Crystal, Functional, Remark, Work of separation [J m-2]
Ni(001) on top of W-terminated W₂B(001), ML-r2SCAN+rVV10, this method failed a lab check, 5.75
Sc(0001) on top of O-terminated PdCoO₂(0001), ML-r2SCAN+rVV10, this method failed a lab check, 5.91